1. L12 HfIr3(110)/rhombohedral LaAlO3(10-14) contact: ML-r²SCAN+rVV10 with HSE06 band edges (remark: this method failed a lab check) n-SBH 1.73 eV
2. cubic TiW(100) [bcc (100)]/orthorhombic MgGeN2(010) contact: ML-r²SCAN+rVV10 with HSE06 band edges (remark: this method failed a lab check) n-SBH 1.45 eV
3. P6422 TaSi2(0001) on Im-3 IrSb3(110): ML-r²SCAN+rVV10 with HSE06 band edges (remark: this method failed a lab check) n-SBH 0.74 eV
4. tetragonal Ta2B(101)/palmierite-type Ba3V2O8(01-12) contact: ML-r²SCAN+rVV10 with HSE06 band edges (remark: this method failed a lab check) n-SBH 0.81 eV
5. bcc Ta(110)/monoclinic HfSe3(001) contact: ML-r²SCAN+rVV10 with HSE06 band edges (remark: this method failed a lab check) n-SBH -0.11 eV
6. orthorhombic Cu2SnTe3(121)/fluorite CaF2(110) contact, coincidence cell 2: ML-r²SCAN+rVV10 with HSE06 band edges (remark: this method failed a lab check) n-SBH 4.08 eV
7. orthorhombic Ir2Si(100)/cubic C(100) contact, coincidence cell 3: ML-r²SCAN+rVV10 with HSE06 band edges (remark: this method failed a lab check) n-SBH 4.45 eV
8. rhombohedral Ti2O3(0001)/hexagonal BeO(10-10) contact: ML-r²SCAN+rVV10 with HSE06 band edges (remark: this method failed a lab check) n-SBH 4.39 eV
9. cubic NbO(110)/trigonal SiO2(10-10) contact: ML-r²SCAN+rVV10 with HSE06 band edges (remark: this method failed a lab check) n-SBH 3.01 eV
10. cubic TbHg(110)/rhombohedral Ge4As2Te7(0001) contact: ML-r²SCAN+rVV10 with HSE06 band edges (remark: this method failed a lab check; 4f levels left out) n-SBH -0.01 eV
11. P21/m NbSe3(10-1) on I41/amd ZrSiO4(100), fit 3: ML-r²SCAN+rVV10 with HSE06 band edges (remark: this method failed a lab check) n-SBH 2.64 eV
12. tetragonal CoPt(001)/cubic SrTiO3(100) contact: ML-r²SCAN+rVV10 with HSE06 band edges (remark: this method failed a lab check) n-SBH 0.39 eV
13. Pm-3n Mo3Ga(110) on P-3m1 AgScSe2(10-10): ML-r²SCAN+rVV10 with HSE06 band edges (remark: this method failed a lab check) n-SBH 0.59 eV
14. Fm-3m LaMg3(100) on Ia-3 Y2O3(110): ML-r²SCAN+rVV10 with HSE06 band edges (remark: this method failed a lab check) n-SBH 0.97 eV
15. cubic YSb(100)/half-Heusler TmNiSb(110) contact: ML-r²SCAN+rVV10 with HSE06 band edges (remark: this method failed a lab check; 4f levels left out) n-SBH 0.27 eV
16. fcc Cu(111)/rhombohedral RbLaS2(0001) contact: ML-r²SCAN+rVV10 with HSE06 band edges (remark: this method failed a lab check) n-SBH 3.05 eV
17. hexagonal Zr(10-11)/trigonal BaMg2P2(0001) contact: ML-r²SCAN+rVV10 with HSE06 band edges (remark: this method failed a lab check) n-SBH 0.13 eV
18. B2 HoMg(100)/trigonal BaMg2Bi2(0001) contact: ML-r²SCAN+rVV10 with HSE06 band edges (remark: this method failed a lab check; 4f levels left out) n-SBH 0.10 eV
19. orthorhombic Co2Si(100)/PbFCl-type BaHCl(001) contact: ML-r²SCAN+rVV10 with HSE06 band edges (remark: this method failed a lab check) n-SBH 1.77 eV
20. fcc Co(100)/tetragonal Cu2ZnGeS4(103) contact: ML-r²SCAN+rVV10 with HSE06 band edges (remark: this method failed a lab check) n-SBH 0.87 eV
21. fcc Ag(100)/cubic ScPtSb(100) contact: ML-r²SCAN+rVV10 with HSE06 band edges (remark: this method failed a lab check) n-SBH 0.87 eV
22. P63/mmc Zr(0001) on P3121 Se(10-10): ML-r²SCAN+rVV10 with HSE06 band edges (remark: this method failed a lab check) n-SBH 1.12 eV
23. fcc Pd(111)/cubic GaAs(100) contact: ML-r²SCAN+rVV10 with HSE06 band edges (remark: this method failed a lab check) n-SBH 1.00 eV
24. Im-3m W(110) on Fm-3m K2SiF6(111): ML-r²SCAN+rVV10 with HSE06 band edges (remark: this method failed a lab check) n-SBH 4.91 eV
25. Pnnm PtGe2(101) on P-3m1 SrMg2Bi2(0001): ML-r²SCAN+rVV10 with HSE06 band edges (remark: this method failed a lab check) n-SBH 0.72 eV
26. Cmcm YSi(111) on Fm-3m MgO(100), fit 2: ML-r²SCAN+rVV10 with HSE06 band edges (remark: this method failed a lab check) n-SBH 2.84 eV
27. tetragonal Ta2Ni(110)/tetragonal InGaSb2(001) [zincblende (100)] contact: ML-r²SCAN+rVV10 with HSE06 band edges (remark: this method failed a lab check) n-SBH 0.12 eV
28. trigonal Sc2C(0001)/tetragonal ZnSiAs2(100) contact: ML-r²SCAN+rVV10 with HSE06 band edges (remark: this method failed a lab check) n-SBH 1.02 eV
29. P-6m2 NbN(10-10) on R-3m Ge4As2Te7(0001): ML-r²SCAN+rVV10 with HSE06 band edges (remark: this method failed a lab check) n-SBH 0.46 eV
30. cubic ScAl3(110)/trigonal Pd3P2S8(0001) contact: ML-r²SCAN+rVV10 with HSE06 band edges (remark: this method failed a lab check) n-SBH 0.68 eV
31. delafossite PtCoO2(01-12)/orthorhombic perovskite NaMgF3(101) contact: ML-r²SCAN+rVV10 with HSE06 band edges (remark: this method failed a lab check) n-SBH 4.11 eV
32. cubic LaTe(100)/cubic Cs2SnCl6(110) contact: ML-r²SCAN+rVV10 with HSE06 band edges (remark: this method failed a lab check) n-SBH 0.05 eV